A fitted model's guesses for real and hypothetical materials.

ML-r²SCAN, quasi-harmonic to first order run on orthorhombic NbUC2 in No. 62 finished: mean linear thermal expansion coefficient at room temperature from r2SCAN = 5.2 ppm/°C